Predictions of a model fitted to DFT for possibly hypothetical materials (not simulated directly)

ML-r2SCAN + spin-orbit coupling run on AlHPtO3 in P-1 finished: CB spin splitting = 0.0 meV
ML-r²SCAN run on Si6BC2 in P42/mnm finished: vibrational Helmholtz energy A_vib at 100 K = 83.3 meV per atom
ML-r²SCAN run on Ca2Ge3 in Immm finished: interband ε2 at 2 eV = 10.8
ML-HSE run on LiNd2O6Os in P21/c finished: sub-gap reflectivity R = 0.134
ML-r²SCAN run on Hf3Zn in Pm-3n finished: interband ε2 at 1 eV = 47.3
ML-r2SCAN+rVV10 shifted to the HSE06 gap run on B12H15ClN2O2S in P-1 finished: zero-frequency electronic refractive index = 1.76
ML-r²SCAN run on BIrRu2Sc in P4/mmm finished: reflectance at 550 nm = 46.1 %
ML-r²SCAN run on Cu6Pt2Si3Zr in Cmcm finished: interband ε2 at 5 eV = 8.43
ML-r2SCAN + spin-orbit coupling run on C9H3Co2FO6 in C2/c finished: linear spin-splitting coefficient for holes = 0.0000 eV Å
ML-r²SCAN run on Fe8Ga2Ge4Pd in I-4m2 finished: square root of the mean-square Fermi velocity = 3.52 ×10⁵ m/s
ML-HSE06 + spin-orbit coupling run on GaAs0.25Sb0.75/In0.25Al0.75As0.4375Sb0.5625 on InP(001) finished: predicted energy gap of the first layer = 0.64 eV
ML-r2SCAN+rVV10 run on K2O3S in Pban finished: predicted smallest same-k valence-to-conduction gap with SOC = 5.25 eV
ML-r2SCAN shifted to the HSE06 gap run on Pd4Sb4Ti3 in I-42m finished: predicted absorption onset relative to the band gap = 0.478 eV
ML-r²SCAN run on Co3P4Pd3Zn2 in Pm-3m finished: spin polarization ratio at the Fermi level = 17 %
ML-r²SCAN run on Ag18Nb8NiSr4Ta in C2/m finished: atomisation energy per atom = 3.81 eV atom⁻¹
ML-r²SCAN run on MgO5Ti2 in C2/c finished: Debye-averaged speed of sound = 5.41 km/s
ML-r2SCAN+rVV10 run on CTe5Zr4 in C2/m finished: lowest plasmon energy = 18.0 eV
ML-r²SCAN run on Al2Sb4SiZn in I-42m finished: Debye-averaged speed of sound = 2.98 km/s
ML-r2SCAN shifted to the HSE06 gap run on BaY6Si3B6O24F2 in P3m1 finished: zero-frequency electronic refractive index = 1.74
ML-r²SCAN run on TaZn3Ga3 in R-3m finished: interband ε2 at 1 eV = 16.1
ML-r²SCAN run on Ag4Pt3Zn in P4/mmm finished: modulus of hydrostatic compression = 157 GPa
ML-r²SCAN run on EuRhGe in P213 finished: interband ε2 at 1.25 eV = 22.5
ML-r²SCAN run on ordered Sr0.75Ca0.25Mg in P4/mmm finished: C33 = 31 GPa
ML-r²SCAN run on AlH2 in I-43m finished: Debye-averaged speed of sound = 4.26 km/s